These calculated values have been blurred a little, so none is exact

We ran approximate HSE06 hybrid DFT on F on O's site next to a vacancy of O in monoclinic ZrO2 (P21/c) and found that its binding energy Eb (F_O^{+} + Vac_O^{-} -> (F_O–Vac_O)^{0}, positive means attraction) is 0.35 eV.